Machine-learning estimates for possibly hypothetical materials:

| Compound | Functional | Remark | n-type SBH [eV] |
|---|---|---|---|
| Ca$_2$SnO$_4$(010) contacted by IrO$_2$(110) | ML-r2SCAN+rVV10 with HSE06 band edges | this method failed a lab check | 2.0 |
| FeSi$_2$(201) contacted by Hf$_2$Ge(112) | ML-r2SCAN+rVV10 with HSE06 band edges | this method failed a lab check | 1.0 |
| Pm-3m NiAl(110) on R-3m Ba3As2O8(01-12) | ML-r2SCAN+rVV10 with HSE06 band edges | this method failed a lab check | 1.7 |
| LuNiSb(110) contacted by ScAl$_3$(111) | ML-r2SCAN+rVV10 with HSE06 band edges | this method failed a lab check | 0.2 |
| Fm-3m Co2FeSi(111) on Fm-3m CaS(100) | ML-r2SCAN+rVV10 with HSE06 band edges | this method failed a lab check | 0.7 |
| AgInTe$_2$(110) contacted by YIr$_2$(110) | ML-r2SCAN+rVV10 with HSE06 band edges | this method failed a lab check | 0.1 |
| SrTiO$_3$(100) contacted by TaS$_2$(0001) | ML-r2SCAN+rVV10 with HSE06 band edges | this method failed a lab check | 2.3 |
| Pm-3m TmTl(100) on F-43m TiPtSn(110) | ML-r2SCAN+rVV10 with HSE06 band edges | this method failed a lab check; 4f levels left out | 0.7 |
| ZnTe(110) contacted by Bi(0001) | ML-r2SCAN+rVV10 with HSE06 band edges | this method failed a lab check | 1.1 |
| Ag$_2$GeS$_3$(010) contacted by V$_3$Sn(110) | ML-r2SCAN+rVV10 with HSE06 band edges | this method failed a lab check | 0.5 |
| LiF(100) contacted by TaO$_2$(100) | ML-r2SCAN+rVV10 with HSE06 band edges | this method failed a lab check | 5.1 |
| Pnma TiSi(110) on F-43m ScPtSb(110) | ML-r2SCAN+rVV10 with HSE06 band edges | this method failed a lab check | 0.8 |
| cubic CdS(110) contacted by Ti(0001) | ML-r2SCAN+rVV10 with HSE06 band edges | this method failed a lab check | -0.1 |
| KLaS$_2$(0001) contacted by TiC(100), lattice match 2 | ML-r2SCAN+rVV10 with HSE06 band edges | this method failed a lab check | 3.1 |
| La$_2$Si$_2$O$_7$(001) contacted by Pt$_3$Si(11$\bar{1}$) | ML-r2SCAN+rVV10 with HSE06 band edges | this method failed a lab check | 3.7 |
| BP(110) contacted by PdTe$_2$(0001) | ML-r2SCAN+rVV10 with HSE06 band edges | this method failed a lab check | 1.2 |